Machine-learning estimates, not calculations

1. rhombohedral Ti5Al2C3(0001)/α-Pt2Si(112) interface: estimated r²SCAN+rVV10 work of separation 4.49 J/m2
2. hcp Lu(0001)/tetragonal Zr2Ni(110) interface: estimated r²SCAN+rVV10 work of separation 2.97 J/m2